| formula | space group | system | method | remark | result |
|---|---|---|---|---|---|
| C1 Hf1 Mg2 N4 Zr2 | R3m | - | ML-r²SCAN | - | bulk modulus 203 GPa |
| In0.75Ga0.25As0.875Sb0.125/In0.75Al0.25As on GaSb(001) | - | - | ML-HSE06 with spin–orbit coupling | this method failed a lab check | VBO (first layer relative to the second layer) 0.21 eV |
| X1-La2SiO5 (100) on top of rhombohedral Bi2Te3 (0001) | - | - | ML-r2SCAN+rVV10 | this method failed a lab check | work of separation 0.35 J/m2 |
| Lu2 O7 Ti2 | Fd-3m | - | ML-HSE06 | - | ε∞ 4.97 |
| crystalline W3MoN4 on amorphous Al2O3 with 7 O/nm² between them | - | - | ML-r²SCAN | a learned potential made the glass; this method failed a lab check | EWF 5.77 eV |
| CeGaSiS4 | P-1 | - | ML-HSE06 | - | estimated VBM–CBM gap 2.91 eV |
| crystalline Zr3TaN4/amorphous ZrO2 gate stack | - | - | ML-r²SCAN | a learned potential made the glass | work of separation W_sep without relaxation 1.98 J/m2 |
| Ag5 In11 Pt12 Sn3 | I4/mmm | - | ML-r²SCAN | - | shear modulus 34.7 GPa |
| BaVWO6 | C2 | - | ML-HSE06 | - | ε∞ 4.02 |
| Ba2Cr3V2O2 | I4/mmm | neutral Ba vacancy, Ba-rich | ML-r²SCAN | - | ΔEf 2.36 eV |
| monolayer GaS on PtTe | - | - | ML-r2SCAN+rVV10 | - | ideal work of separation (unrelaxed) 0.26 J/m2 |
| VIr on AlSb(001) | - | - | ML-r²SCAN | - | γ_int 0.79 J/m2 |
| Be5Au contact to Ge (100) | - | - | ML-r2SCAN with HSE06 band edges | this method failed a lab check | ΦBn 0.64 eV |
| cubic CaTe (100) on top of cubic KCl (100) | - | - | ML-r2SCAN+rVV10 with HSE06 band edges | - | VBO (film relative to the substrate) 3.83 eV |
| ScMgRh4Al2 | P4/mmm | - | ML-r²SCAN | - | free-carrier plasma frequency 4.27 eV |
| Cu1 K1 Mn1 Se2 | P3m1 | - | ML-HSE06 | - | estimated VBM–CBM gap 2.02 eV |
| In0.1875Al0.125Ga0.6875As/Ga0.9375In0.0625As on GaAs(001) | - | - | ML-HSE06 with spin–orbit coupling | this method failed a lab check | CBO (second layer relative to the first layer) -0.02 eV |
| Cu1 S7 Si1 Tb3 | P63 | magnesium replacing copper | ML-HSE06 | further charges may be stable; 4f levels left out | (1+/0) defect level above the top of the valence band 2.77 eV |
| AgNb2Te4 | Pm | - | ML-r2SCAN+rVV10 | - | heat of formation -0.44 eV atom⁻¹ |
| P63/mmc C(0001) on Pm-3m YZn(110) | - | - | ML-r2SCAN+rVV10 | this method failed a lab check | work of separation 0.87 J/m2 |
| F2 O3 W1 Zn1 | C2/m | - | ML-r²SCAN | - | heat of formation -2.40 eV atom⁻¹ |
| Al3V/amorphous Al2O3 gate stack | - | - | ML-r²SCAN | a learned potential made the glass | work of separation W_sep without relaxation 1.41 J/m2 |
| Mg6Sn2Si | Immm | - | ML-r²SCAN | - | mh* 0.311 m₀ |
| Sr2CaAg4Zn3 | P-4m2 | - | ML-r²SCAN | - | free-carrier plasma frequency 4.51 eV |
| Cu3NbTe3S | Pmmn | - | ML-r2SCAN and r2SCAN+rVV10 | - | total (electronic + ionic) dielectric constant 9.1 |
| KSnPS4 | P21/c | N on S's site, in the growth that favours it most | ML-r2SCAN with HSE06 band edges | further charges may be stable | formation energy (EF = Eg/2) 1.44 eV |
| (2-1-14) Cd1 F6 Ga1 Pd1 surface | P312 | from the bulk band edges | ML-r2SCAN+U | - | valence band maximum below the vacuum level 6.71 eV |
| Ga1 La1 S9 Sm4 | Aea2 | - | ML-HSE06 | 4f levels left out | estimated VBM–CBM gap 2.77 eV |
| F3 Sc1 | P2221 | T = 300 K | ML-r²SCAN | - | kL (no isotope scattering) 3.19 W/mK |
| Ir1 Pd3 Sc4 | Im-3m | - | ML-r²SCAN | - | shear modulus 44.4 GPa |
| Sc3In on 6H-SiC(000-1) | - | - | ML-r2SCAN with HSE06 band edges | this method failed a lab check | ΦBn 0.69 eV |
| film of cubic TaC (100) on PbFCl-type LaSF (001) | - | - | ML-r2SCAN+rVV10 with HSE06 band edges | this method failed a lab check | ΦBn -0.22 eV |